Rough figures, taken from calculations and perturbed at random.

The value we adopt for the approximate hybrid DFT (HSE06) charge-state transition level (-/2-) under the CBM of Ga on Si's site next to Mg on Si's site in 4H-SiC (P63mc) is about 2.23 eV.
The Schottky barrier height for electrons for La on GaSb(001) (remark: this method failed a lab check: a barrier's change between two contacts on one III–V crystal; this method failed a lab check: a barrier's change between two nitrides or other such compounds on Si or Ge), according to approximate r2SCAN with HSE06 band edges, is about 0.2 eV.
Density functional theory with approximate DFT (r2SCAN) puts the migration energy barrier E$_m$ parallel to the (0 0 1) plane for N migration by the vacancy mechanism in SiC (P63mc, 4H, on C's site, paired with a vacancy of C, charge +2, unpaired electrons: 1) at about 4.60 eV.
The approximate DFT (r2SCAN) prediction for the metastable charge-state transition level (3+/2+) referenced to the VBM of Hf substituting for Zr next to N substituting for O in baddeleyite (ZrO$_2$) is about 0.2 eV.
Question: For In for Si in plane 2 (site 1, with 4 Si as neighbours) at a contact of amorphous Ti0.50Si0.50 on Si, sample 15, what is the segregation energy relative to the bulk in approximate r2SCAN (VASP, relaxed, spin orbit: False)? Answer: -0.9 eV.
The ΔE$_m$ ([0 0 1] direction) obtained with approximate hybrid DFT (HSE06) for diffusion of interstitial Pd in α-quartz SiO$_2$ (P3$_2$21, no. 154, +1 charge state, unpaired electrons: 1) is 0.44 eV.
The segregation energy normalized by the number of defects that approximate HSE06 (Ansatz, on a learned potential's structure, mesh ang: 24) assigns to W Σ3(112) GB + N (interstitial, site 1) is about -2.0 eV.
[approximate r2SCAN with HSE06 band edges] The Schottky barrier height for holes for ErSb on InGaP2(110) (remark: this method failed a lab check: a barrier's change between two contacts on one III–V crystal; this method failed a lab check: a barrier's change between two nitrides or other such compounds on Si or Ge; 4f levels left out) is 0.88 eV.
The approximate r2SCAN with HSE06 band edges Schottky barrier height for holes for TiPdGe on ZnO(0001) (remark: this method failed its lab check) is about 3.23 eV.
For the lowest calculated energy vs. the NN pair (charge -2, separation 4.41 Å) of Mg substituting for Sc next to N substituting for O in cubic Sc$_2$O$_3$ (Ia$\bar{3}$, no. 206), approximate DFT (r2SCAN) yields -0.28 eV.
Applied to substitutional Ga on Ge or Si sites at the Si$_{0.5}$Ge$_{0.5}$/Ge(001) interface (0.78 × 10¹⁴ atoms per square centimeter) (remark: the alloy is an ordered stand-in), approximate DFT (r2SCAN) gives the interfacial segregation energy relative to bulk Si$_{0.5}$Ge$_{0.5}$ as 0.0 eV.
For the CBO (ScVO$_4$ relative to GaAs) for I41/amd ScVO4(101) on F-43m GaAs(110), the approximate r2SCAN+rVV10 with HSE06 band edges value is about -0.55 eV.
Going by approximate hybrid DFT (HSE06), the E$_{bind}$ (isolated defects minus complex) for neutral defects for Ta substituting for Mo next to a Mo vacancy in 2H-MoS$_2$ should be about 0.3 eV.
The entry for B migration by the vacancy mechanism in GaP (F-43m, zinc-blende, on Ga's site, paired with a vacancy of Ga, charge -3) (remark: The lowest form's or the saddle's largest moves, in the smaller cell and then in HSE06, add up to over 0.8 Å, so HSE06's value is less sure) records the approximate DFT (r2SCAN) highest saddle-point energy for solute jumps as about 3.3 eV.
In the case of diffusion of interstitial Cr in garnet Y$_3$Al$_5$O$_{12}$ (Ia$\bar{3}$d, no. 230, +3 charge state, unpaired electrons: 3), the E$_m$ (3D) from approximate hybrid DFT (HSE06) is about 0.94 eV.
The approximate DFT (r2SCAN) value of the charge-state transition level (0/2-) referenced to the VBM for B substituting for C next to a H interstitial defect in 4H-SiC (P6$_3$mc, no. 186) is about 2.80 eV.
Note that the approximate hybrid DFT (HSE06) charge-state transition level (0/-) referenced to the VBM for Mg substituting for Si next to Sn substituting for Si in quartz (SiO$_2$) (P3$_2$21, no. 154) (remark: the host may rearrange around Mg_Si–Sn_Si(0)) is about 3.5 eV.
Evaluating the E$_m$ (3D) for W migration by the interstitial mechanism in Y2O3 (Ia-3, bixbyite, charge +2, unpaired electrons: 2) with approximate DFT (r2SCAN) gives 2.2 eV.
